- tetragonal ReIrRh3 in P4/mmm, tetragonal: ML-r²SCAN largest atomic magnetic moment 0.35 μB